Surrogate-model predictions for real and hypothetical materials (not calculations)

At the ML-r2SCAN+D3 level, Ga–As–Se glass (7 at.% Ga, 47 at.% As and 46 at.% Se) (remark: a learned potential made the glass) shows a predicted gap without tail states of 1.5 eV.

At the ML-r2SCAN meta-GGA level, SiTaMgOx glass (Si:Ta:Mg = 35:33:32) (remark: a learned potential made the glass) shows a predicted gap with tail states of 3.9 eV.

At the ML-r2SCAN meta-GGA level, MgSiAlOx glass (Mg:Si:Al = 58:31:11) (remark: a learned potential made the glass) shows a predicted gap with tail states of 4.1 eV.

At the ML-r2SCAN+D3 level, Si–Sb–Te glass (36 at.% Si, 8 at.% Sb and 56 at.% Te) (remark: a learned potential made the glass) shows a predicted gap without tail states of 1.3 eV.

At the ML-r2SCAN meta-GGA level, Si-Al-Sc-O-N glass (cation ratio Si:Al:Sc = 57:40:3, N/(N+O) = 0.37) (remark: a learned potential made the glass) shows a predicted gap with tail states of 3.2 eV.

According to ML-HSE06 hybrid DFT, amorphous Si52La48 oxynitride with 39% N (remark: a learned potential made the glass) has a predicted gap with tail states of 4.0 eV.

According to ML-r2SCAN meta-GGA, SiScLaOx glass (Si:Sc:La = 48:33:19) (remark: a learned potential made the glass) has a predicted gap with tail states of 4.4 eV.

According to ML-HSE06 hybrid DFT, GeAlOx glass (Ge:Al = 72:28) (remark: a learned potential made the glass) has a predicted gap with tail states of 4.7 eV.

At the ML-HSE06 hybrid DFT level, SiLaScOx glass (Si:La:Sc = 46:44:10) (remark: a learned potential made the glass) shows a predicted gap with tail states of 5.7 eV.

At the ML-r2SCAN meta-GGA level, amorphous Sb36Al33Sr31 oxide (remark: a learned potential made the glass) shows a predicted gap with tail states of 3.3 eV.

According to ML-r2SCAN+D3, amorphous As33Ga17Te34Se16 (remark: a learned potential made the glass) has a predicted gap without tail states of 1.2 eV.

According to ML-HSE06 hybrid DFT, amorphous Al66Si34 oxynitride with 28% N (remark: a learned potential made the glass) has a predicted gap with tail states of 4.3 eV.

At the ML-r2SCAN meta-GGA level, amorphous Y41Si35Sc24 oxynitride with 31% N (remark: a learned potential made the glass) shows a predicted gap with tail states of 3.3 eV.

According to ML-r2SCAN meta-GGA, MgAlTiSiOx glass (Mg:Al:Ti:Si = 38:35:18:9) (remark: a learned potential made the glass) has a predicted gap with tail states of 3.4 eV.

According to ML-HSE06 hybrid DFT, Ga–Ge–Te glass (7 at.% Ga, 39 at.% Ge and 54 at.% Te) (remark: a learned potential made the glass) has a predicted gap without tail states of 1.3 eV.

At the ML-HSE06 hybrid DFT level, amorphous Ta50Si17Ti17Mg16 oxide (remark: a learned potential made the glass) shows a predicted gap with tail states of 4.5 eV.

According to ML-r2SCAN+D3, Ga–Ge–Te–Se glass (6 at.% Ga, 20 at.% Ge, 26 at.% Te and 48 at.% Se) (remark: a learned potential made the glass) has a predicted gap without tail states of 1.3 eV.

At the ML-r2SCAN meta-GGA level, Y-Al-O-N glass (cation ratio Y:Al = 61:39, N/(N+O) = 0.35) (remark: a learned potential made the glass) shows a predicted gap with tail states of 2.8 eV.

At the ML-r2SCAN meta-GGA level, Si-Y-Ta-O-N glass (cation ratio Si:Y:Ta = 89:7:4, N/(N+O) = 0.14) (remark: a learned potential made the glass) shows a predicted gap with tail states of 3.5 eV.

At the ML-HSE06 hybrid DFT level, TaLaScOx glass (Ta:La:Sc = 35:34:31) (remark: a learned potential made the glass) shows a predicted gap with tail states of 5.0 eV.

At the ML-HSE06 hybrid DFT level, amorphous As84Ta16 oxide (remark: a learned potential made the glass) shows a predicted gap with tail states of 4.4 eV.

According to ML-HSE06 hybrid DFT, SiSrAlOx glass (Si:Sr:Al = 38:32:30) (remark: a learned potential made the glass) has a predicted gap with tail states of 5.3 eV.

At the ML-HSE06 hybrid DFT level, amorphous Si12Sb12S8Te68 (remark: a learned potential made the glass) shows a predicted gap without tail states of 1.4 eV.

At the ML-r2SCAN meta-GGA level, amorphous Sr57As43 oxynitride with 10% N (remark: a learned potential made the glass) shows a predicted gap with tail states of 3.1 eV.

At the ML-r2SCAN meta-GGA level, SiScAlOx glass (Si:Sc:Al = 71:15:14) (remark: a learned potential made the glass) shows a predicted gap with tail states of 4.4 eV.

At the ML-HSE06 hybrid DFT level, amorphous Al45Si28Ti27 oxide (remark: a learned potential made the glass) shows a predicted gap with tail states of 4.4 eV.

At the ML-r2SCAN meta-GGA level, amorphous As77Sc23 oxide (remark: a learned potential made the glass) shows a predicted gap with tail states of 3.5 eV.

According to ML-r2SCAN meta-GGA, silicon tantalum oxide glass (Ta/(Si+Ta) = 0.24) (remark: a learned potential made the glass) has a predicted gap with tail states of 4.3 eV.

According to ML-HSE06 hybrid DFT, amorphous As94Sc6 oxynitride with 8% N (remark: a learned potential made the glass) has a predicted gap with tail states of 3.9 eV.

At the ML-HSE06 hybrid DFT level, Si-Ta-O-N glass (cation ratio Si:Ta = 79:21, N/(N+O) = 0.26) (remark: a learned potential made the glass) shows a predicted gap with tail states of 3.4 eV.

At the ML-r2SCAN meta-GGA level, AlGeYOx glass (Al:Ge:Y = 59:30:11) (remark: a learned potential made the glass) shows a predicted gap with tail states of 3.9 eV.

At the ML-r2SCAN meta-GGA level, Si-Ti-O-N glass (cation ratio Si:Ti = 67:33, N/(N+O) = 0.4) (remark: a learned potential made the glass) shows a predicted gap with tail states of 1.9 eV.